A fitted model's guesses for materials that may not exist (not first-principles results).

We ran ML-r2SCAN on VGeAs [P4/nmm] and found that its 44 component of the elastic stiffness tensor in Voigt notation is 92.0 GPa.

We ran ML-r2SCAN on NiFe3Cr8S16 [R3m] and found that its DOS at the Fermi level is 0.362 per eV per atom.

We ran ML-r2SCAN on CaCo4Sn4Ge2 [I-42m] and found that its bulk modulus −V(∂P/∂V) is 114 GPa.

When TaW3BeB3 [R-3] is calculated with ML-r2SCAN, the lowest plasmon energy ħω_pl is 23.7 eV.

When AgPdP3 [C2/m] is calculated with ML-r2SCAN, the volume per atom is 18.0 Å^3/atom.

We ran ML-r²SCAN+rVV10 on C12H32Se2Be4 [P4mm] and found that its minimum lattice thermal conductivity is 0.99 W m⁻¹ K⁻¹.

When MnCuSi2Ag5Bi [R-3m] is calculated with ML-r2SCAN, the maximum integrated spin magnetization within an atomic sphere is 3.94 Bohr magnetons.

When ZrAuIn5 [P4/mmm] is calculated with ML-r2SCAN, the lowest plasmon energy ħω_pl is 12.1 eV.

We ran ML-r2SCAN on Co5Mn2C3 [R-3m] and found that its ρλ along the most favorable axis is 16.6 ×10⁻¹⁶ Ω m².

When GaZr3F15 [R-3c] (300 K) is calculated with ML-r2SCAN, the lattice thermal diffusivity α_L is 1.10 mm²/s.

We ran ML-r2SCAN on RuCu2Al4 [Cmmm] and found that its Poisson's ratio is 0.234.

We ran ML-r2SCAN on Sr2NBr [R-3m] (at 300 K) and found that its median phonon MFP for thermal transport is 12.7 nm.

We ran ML-r2SCAN on Ca2SiO4 [P21/c] (at 300 K) and found that its phonon frequency below which 50% of the heat is carried is 76.5 cm^-1.

We ran ML-r²SCAN+U+rVV10 on MnPtCl6 [Im-3m] and found that its density of states effective mass for electrons is 2.7 m0.

When CaAl2O4 (monocalcium aluminate) [Pnma] is calculated with ML-r2SCAN, the energy offset between the first and second valence bands is 0.004 eV.

We ran ML-r2SCAN on Ag5Rh2 [C2/c] and found that its absorption cross section per unit volume of a small sphere in water from 700 to 1350 nm is 4.04 μm²/μm³.